# Estimates from a network trained on simulations for possibly hypothetical materials

Rb3Li3MgCdO5 (P21/c)
functional: ML-r2SCAN meta-GGA
G-modulus: 26.4 GPa

Pt2Cu5Al (Pbam)
functional: ML-r2SCAN meta-GGA
G-modulus: 65 GPa

Nb6V7Zn3Cu3O36 (P-1)
functional: ML-r²SCAN+U
G-modulus: 43.1 GPa

CeCaSeO6 (P21)
functional: ML-r²SCAN+U
G-modulus: 53 GPa